Formula & Space group & Case & Method & Surface energy γ [J/m²] \\
\hline
Ca2MoSc & Pmmn, #59 & (100)-oriented surface & ML-r2SCAN & 0.6 \\
Au16Bi15La5Pd21 & P-31m, #162 & (0001)-oriented surface & ML-r2SCAN & 0.6 \\
SiSe2O & P21/m & (010) surface & ML-r2SCAN+rVV10 & 0.2 \\
CaHf2MnSe6 & R3, #146 & (01-15)-oriented surface & ML-r2SCAN & 0.5 \\
PdSb16Si7Zn8 & I-4, #82 & (110)-oriented surface & ML-r2SCAN & 0.6 \\
LiMgAl2 & F-43m & (110) surface & ML-PBEsol & 0.8 \\
AlSe3Ti & P212121, #19 & (111)-oriented surface & ML-r2SCAN+rVV10 & 0.6 \\
MgSe2 & Pa-3, #205 & (111)-oriented surface & ML-r2SCAN+rVV10 & 0.7 \\